Re/Si(110)
functional: ML-r²SCAN with HSE06 band edges
remark: this method failed a lab check
n-SBH: 0.46 eV